Surrogate-model predictions

{"compound": "wurtzite GaN", "system": "Nb_Ga substitution beside substitutional Mo on the Ga sublattice", "method": "surrogate HSE06", "remark": "shallow levels aren't counted", "transition level for +5/+4 relative to the VBM [eV]": 0.09}
{"compound": "monoclinic HfO2", "system": "complex of the N-on-O substitution and one K atom in place of a host Hf atom at nearest-neighbour separation", "method": "estimated HSE06", "pair binding energy (K_Hf(-1) + N_O(+4) → K_Hf–N_O(+3)) [eV]": 3.41}
{"compound": "SiC", "space_group": "P63mc", "system": "interstitial Cu diffusion, 4H, charge -1", "method": "ML-r2SCAN", "long-range migration barrier [eV]": 1.76}
{"compound": "β-Si3N4", "system": "lithium on the silicon site beside substitutional silver on the silicon sublattice", "method": "ML-estimated HSE06", "energy released by the reaction Ag_Si(0) + Li_Si(+1) → Ag_Si–Li_Si(+1) [eV]": 1.78}
{"compound": "wurtzite ZnO", "system": "Ba_Zn-Cl_i complex", "method": "estimated HSE06", "binding energy (positive if they attract) (Ba_Zn(0) + Cl_i(+1) → Ba_Zn–Cl_i(+1)) [eV]": 0.21}
{"compound": "fluorite CaF2", "system": "interstitial C in the first coordination shell of the H_i defect", "method": "ML-predicted HSE06", "remark": "shallow levels aren't counted", "location of ε(+2/+1) above the valence band edge [eV]": 3.54}
{"compound": "wurtzite BeO", "space_group": "P63mc", "system": "nearest-neighbor pair of interstitial H and Ge on the Be site", "method": "ML-estimated HSE06", "remark": "shallow levels aren't counted", "ε(-1/-3) above the valence band maximum [eV]": 8.77}
{"compound": "monoclinic ZrO2", "space_group": "P21/c", "system": "Nb occupying one Zr site as a nearest neighbour of one Re atom in place of a host Zr atom", "method": "ML-predicted HSE06", "binding energy (positive if they attract) (Nb_Zr(0) + Re_Zr(0) → Nb_Zr–Re_Zr(0)) [eV]": 0.15}
{"compound": "quartz (SiO2)", "space_group": "P3221", "system": "Ba-on-Si substitution adjacent to one Ge atom in place of a host Si atom", "method": "estimated HSE06", "binding energy (positive if they attract) (Fermi level at mid-gap) [eV]": 0.09}
{"compound": "cubic Sc2O3", "space_group": "Ia-3", "system": "C_O substitutional defect paired with the I-on-O substitution at nearest-neighbour distance", "method": "estimated HSE06", "association energy for C_O(+6) + I_O(+1) → C_O–I_O(+7) [eV]": -0.66}
{"compound": "diamond cubic Si", "space_group": "Fd-3m", "system": "Ag_Si-Cl_Si pair", "method": "ML-estimated HSE06", "remark": "shallow levels aren't counted", "ε(0/-1) above the valence band maximum [eV]": 1.12}
{"compound": "hexagonal La2O3", "system": "substitutional S impurity at the O site next to a vanadium interstitial defect", "method": "ML-predicted HSE06", "remark": "shallow levels aren't counted", "transition level above valence band (+5/+3) [eV]": 1.65}
{"compound": "zinc-blende SiGe", "system": "P_Ge-Se_Ge pair, an ordered alloy", "method": "estimated HSE06", "binding energy (positive if they attract) (P_Ge(+1) + Se_Ge(0) + e⁻ → P_Ge–Se_Ge(0)) [eV]": 0.37}
{"compound": "tetragonal SrTiO3", "space_group": "I4/mcm", "system": "vacancy on the O sublattice with substitutional Se on the O site as its nearest neighbour", "method": "ML-estimated HSE06", "binding energy associated with Se_O(0) + v_O(+2) → Se_O–v_O(+2) [eV]": 0.29}
{"compound": "bixbyite In2O3", "system": "Mn_In + V_In complex [-1]", "method": "surrogate r2SCAN", "migration barrier [eV]": 2.57}
{"compound": "sinoite (Si2N2O)", "system": "C_N-La_Si pair", "method": "surrogate HSE06", "remark": "shallow levels aren't counted", "0/-1 level, VBM-referenced [eV]": 2.27}